Machine-learning estimates, not calculations

{"compound": "monoclinic hafnium(IV) oxide", "space_group": "P21/c", "system": "As-for-O substitution adjacent to a Si-for-Hf substitution", "method": "ML-predicted hybrid DFT (HSE06)", "remark": "shallow levels aren't counted", "E_c − ε(+/-) [eV]": 3.1}